Properties predicted by machine learning for materials that may not exist (not simulated directly).

| crystal | symmetry | functional | result |
|---|---|---|---|
| Rb2TaSCl5 | I4mm | ML-r2SCAN+rVV10 shifted to the HSE06 gap | ordinary refractive index at 589 nm 1.94 |
| Ca₃P₂S₈ | #164 | ML-r2SCAN+rVV10 | formation energy with SOC -1.32 eV per atom |
| La₆NbCu₁₂Sn₄SbAs₉ | #115 | ML-DFT (r2SCAN) | predicted E_gap with SO coupling 0.00 eV |
| alpha-U₂N₃ | - | ML-DFT (r2SCAN) | optical reflectivity R at 550 nm 27.3 % |